At the ML model of a learned potential level, a-Si0.2As0.46Te0.34 shows a mass density of 4.52 g/cm³.
According to an ML model of a learned potential, a-Si0.48Al0.35Ta0.17O1.91 has a mass density of 3.27 g/cm³.
According to an ML model of a learned potential, a-SiSrOxNy (Si:Sr = 86:14, O:N = 81:19) has a mass density of 2.75 g/cm³.
At the ML model of a learned potential level, amorphous Ga79Sc21 oxide shows a mass density of 4.21 g/cm³.
According to an ML model of a learned potential, a-SiMgSrOxNy (Si:Mg:Sr = 45:44:11, O:N = 76:24) has a mass density of 3.04 g/cm³.
At the ML model of a learned potential level, a-As0.34Te0.21Se0.45 shows a mass density of 4.63 g/cm³.
At the ML model of a learned potential level, a-Ge0.2As0.1Te0.41Se0.29 shows a mass density of 4.80 g/cm³.
According to an ML model of a learned potential, a-Sr0.38Si0.33Y0.29O1.475 has a mass density of 4.11 g/cm³.
According to an ML model of a learned potential, a-SiLaOxNy (Si:La = 71:29, O:N = 82:18) has a mass density of 3.77 g/cm³.
At the ML model of a learned potential level, a-Al0.42La0.35Mg0.23O1.385 shows a mass density of 4.40 g/cm³.
According to an ML model of a learned potential, a-Si0.11Sb0.17Se0.72 has a mass density of 4.33 g/cm³.
At the ML model of a learned potential level, a-La0.7Si0.3O1.65 shows a mass density of 5.32 g/cm³.
At the ML model of a learned potential level, a-Ge0.07As0.3Te0.54Se0.09 shows a mass density of 5.19 g/cm³.
According to an ML model of a learned potential, amorphous Ga27Si2S27Se44 has a mass density of 3.83 g/cm³.
At the ML model of a learned potential level, a-Si0.88Y0.08Al0.04O1.94 shows a mass density of 2.40 g/cm³.
At the ML model of a learned potential level, amorphous Al70Y16Si14 oxide shows a mass density of 3.25 g/cm³.
At the ML model of a learned potential level, a-Si0.67Y0.33O1.835 shows a mass density of 3.21 g/cm³.
At the ML model of a learned potential level, a-As0.39Sb0.09Se0.52 shows a mass density of 4.46 g/cm³.
At the ML model of a learned potential level, a-Ge0.26Se0.24S0.5 shows a mass density of 2.83 g/cm³.
At the ML model of a learned potential level, a-SiScYOxNy (Si:Sc:Y = 58:37:5, O:N = 80:20) shows a mass density of 3.11 g/cm³.
At the ML model of a learned potential level, amorphous Si54La36Y10 oxynitride with 36% N shows a mass density of 4.58 g/cm³.
At the ML model of a learned potential level, a-Ge0.17Si0.12Te0.71 shows a mass density of 4.95 g/cm³.
According to an ML model of a learned potential, a-Ge0.32Si0.15Se0.53 has a mass density of 4.06 g/cm³.
At the ML model of a learned potential level, a-AlYOxNy (Al:Y = 63:37, O:N = 91:9) shows a mass density of 3.89 g/cm³.
At the ML model of a learned potential level, a-As0.2Te0.25Se0.55 shows a mass density of 4.67 g/cm³.
At the ML model of a learned potential level, a-TaSiOxNy (Ta:Si = 64:36, O:N = 61:39) shows a mass density of 5.98 g/cm³.
According to an ML model of a learned potential, a-Ge0.12Si0.23Se0.47S0.18 has a mass density of 2.99 g/cm³.
At the ML model of a learned potential level, amorphous Sb81Ca14Mg5 oxide shows a mass density of 4.29 g/cm³.
At the ML model of a learned potential level, a-SiYTiOxNy (Si:Y:Ti = 67:18:15, O:N = 90:10) shows a mass density of 3.02 g/cm³.
At the ML model of a learned potential level, amorphous As20Sb15Se65 shows a mass density of 4.65 g/cm³.
At the ML model of a learned potential level, a-SiTiOxNy (Si:Ti = 76:24, O:N = 72:28) shows a mass density of 2.79 g/cm³.
At the ML model of a learned potential level, a-SiAlOxNy (Si:Al = 64:36, O:N = 82:18) shows a mass density of 2.58 g/cm³.